* SnZn2S4(100) (P-42m): ML-r2SCAN+rVV10 ionization potential 6.51 eV
* BiAsH2I4(101) (Imma): ML-r2SCAN+rVV10 ionization potential 6.10 eV